Please note that all values here are machine-learned estimates of the indicated method's results, not actual calculations or measurements. Some random noise has been added.

Next is tantalum at an interstitial site at the interface between Rh and Si (100) (remark: an idealized interface), where ML-r2SCAN puts the bulk-to-interface segregation energy at -2.9 eV.
The entry for the Ca5Si3/Ge (111) heterointerface hosting an extra zirconium atom between lattice sites (remark: an idealized interface) records the ML-r2SCAN solute segregation energy (energy with the dopant at its preferred interface site less that with it in the semiconductor) as about -1.4 eV.
Within ML-r2SCAN, the dopant segregation energy (best interface site relative to the semiconductor interior, negative if the interface is preferred) for a single boron atom replacing Ge at the interface that Ge (111) forms with La (fcc) (remark: an idealized interface) comes to -0.52 eV.
Entry for a single oxygen interstitial at an interface site in the Zr5Ge3/Si (100) stack (remark: an idealized interface): ML-r2SCAN interface segregation energy = about -0.8 eV.
Evaluating the interfacial segregation energy (energy at the preferred interface site, taking the semiconductor interior as zero) for an interstitial scandium atom at the Ge (100) face beneath a layer of Mo (remark: an idealized interface) with ML-r2SCAN gives -2.3 eV.
With exchange and correlation described by ML-r2SCAN, the bulk-to-interface segregation energy for indium on a host lattice site at the TiGe2 (C54)/Si (111) interface (remark: an idealized interface) is -1.4 eV.
